| compound | space group | theory | free-carrier plasma frequency [eV] |
|---|---|---|---|
| monoclinic Hf3Mn2In4 | C2/m | ML-r2SCAN meta-GGA | 2.24 |